Machine-learning estimates, not calculations

{"compound": "fluorite CaF2", "system": "diffusing Sb interstitials in charge state +3", "method": "estimated r2SCAN", "hopping barrier for long-range diffusion [eV]": 2.11}
{"compound": "HfSiO4", "space_group": "I41/amd", "system": "nearest-neighbour configuration of an extra Na atom between lattice sites and B occupying one Si site", "method": "ML-HSE06", "remark": "shallow levels aren't counted", "transition level above valence band (+1/0) [eV]": 0.79}
{"compound": "fluorite CeO2", "system": "substitutional Cl on the O sublattice beside a Ba atom occupying a Ce site", "method": "ML-estimated HSE06", "remark": "shallow levels aren't counted", "ε(+3/+1) referenced to the valence band edge [eV]": 0.6}
{"compound": "Si-I", "system": "Be on Si's site next to Zn on Si's site", "method": "ML-estimated HSE06", "neutral complex dissociation energy [eV]": 1.51}
{"compound": "rhombohedral LaAlO3", "system": "Sb replacing a La atom next to interstitial K", "method": "estimated HSE06", "remark": "shallow levels aren't counted", "energy of the +3/+1 transition below the conduction band bottom [eV]": 2.37}
{"compound": "monoclinic ZrO2", "system": "F at an interstitial site adjacent to a single Fe interstitial", "method": "ML-estimated HSE06", "remark": "shallow levels aren't counted", "transition level above valence band (-1/-2) [eV]": 5.18}
{"compound": "4H-SiC", "system": "nearest-neighbor pair of an extra, interstitial Cr atom and P on the Si site", "method": "ML-HSE06", "remark": "shallow levels aren't counted", "depth of the +3/+2 level below the CBM [eV]": 2.83}
{"compound": "rutile TiO2", "system": "Fe_Ti substitution next to a Li_Ti substitution", "method": "surrogate HSE06", "remark": "shallow levels aren't counted", "transition level above valence band (0/-1) [eV]": 0.73}
{"compound": "zinc-blende ZnSe", "system": "nearest-neighbour pair of interstitial Be and an interstitial Cl atom", "method": "ML-predicted HSE06", "reaction energy gain for Be_i(+2) + Cl_i(-1) → Be_i–Cl_i(+1) [eV]": 1.21}
{"compound": "bixbyite Y2O3", "system": "P on O's site next to interstitial Mn", "method": "ML-predicted HSE06", "remark": "shallow levels aren't counted", "transition level above valence band (+1/0) [eV]": 3.05}
{"compound": "bixbyite Sc2O3", "system": "complex of beryllium replacing a scandium atom and an extra, interstitial manganese atom", "method": "surrogate HSE06", "pair binding energy (Be_Sc(-1) + Mn_i(+2) → Be_Sc–Mn_i(+1)) [eV]": 1.82}
{"compound": "wurtzite AlN", "space_group": "P63mc", "system": "complex of the N vacancy and a vacancy on the N site", "method": "estimated HSE06", "complex binding energy for total charge +1 [eV]": 0.53}
{"compound": "2H-MoS2", "space_group": "P63/mmc", "system": "La on Mo's site next to W on Mo's site", "method": "estimated HSE06", "binding energy (positive if they attract) (Fermi level at the valence band's top) [eV]": 0.07}
{"compound": "zircon, ZrSiO4", "system": "zinc replacing a silicon atom beside a tin atom occupying a silicon site", "method": "ML-estimated HSE06", "equilibrium binding energy at the valence band's top [eV]": 0.1}
{"compound": "hexagonal La2O3", "system": "Pd interstitial, q = 0", "method": "ML-HSE06", "kinetic barrier to long-range diffusion [eV]": 0.77}
{"compound": "zinc-blende CdTe", "space_group": "F-43m", "system": "single K interstitial next to the Re-on-Cd substitution", "method": "ML-estimated HSE06", "charge-neutral pair binding energy [eV]": 0.1}
{"compound": "TaN", "space_group": "P-6m2", "system": "vacancy-mediated Sn_Ta (V_Ta partner), WC-type", "method": "ML-predicted r2SCAN", "migration barrier [eV]": 3.6}
{"compound": "zinc-blende GaAs", "system": "Na_Ga substitutional defect paired with F on the As sublattice at nearest-neighbour distance", "method": "ML-HSE06", "remark": "shallow levels aren't counted", "0/-2 level below the conduction band minimum [eV]": 0.13}
{"compound": "β-Ga2O3", "system": "aluminum in place of one gallium atom paired with copper replacing a gallium atom", "method": "ML-predicted HSE06", "energy lowering upon pairing, Al_Ga(0) + Cu_Ga(+1) → Al_Ga–Cu_Ga(+1) [eV]": 0.05}
{"compound": "bixbyite In2O3", "space_group": "Ia-3", "system": "Cl_O-Zn_In pair", "method": "surrogate HSE06", "remark": "shallow levels aren't counted", "thermodynamic charge transition level (+2/+1) from the valence band [eV]": 0.16}
{"compound": "wurtzite GaN", "space_group": "P63mc", "system": "first-neighbour pair formed by As occupying one N site and a single Cu atom replacing Ga", "method": "surrogate HSE06", "binding energy associated with As_N(0) + Cu_Ga(-2) → As_N–Cu_Ga(-2) [eV]": 0.43}
{"compound": "zinc-blende BAs", "system": "-1 state of Bi in interstitial configuration", "method": "ML-HSE06", "energy barrier for diffusion (excluding formation) [eV]": 1.78}
{"compound": "corundum (Al2O3)", "system": "Mn_i defect with Ge substituting for Al as its nearest neighbour", "method": "ML-HSE06", "pair binding energy (Ge_Al(-1) + Mn_i(+1) → Ge_Al–Mn_i(0)) [eV]": 1.66}
{"compound": "C", "space_group": "Fd-3m", "system": "Ba(i) in charge state +2, diamond-cubic", "method": "estimated r2SCAN", "migration enthalpy [eV]": 2.97}